Estimates, from a fitted model

For each compound: ML-estimated bandgap [electronvolts]; ML-estimated volume per atom [Å³]; ML-estimated Debye temperature θ_D [K]
Na3As0.85N0.15: 1.03 24.5 294
Ge0.75Ti0.25O2: 3.57 9.94 706
CuTa2Cs3Se12: 1.34 31.1 139
HfO1.9Se0.1: 4.86 11.91 445
Nb2SrKCsO7: 3.43 15.42 377
LaNaSe3: 1.77 27.2 198
SrPb0.99Sn0.01O3: 1.82 14.52 352
Na0.5GeEu0.2625Sr1.4875S4: 2.41 24.5 257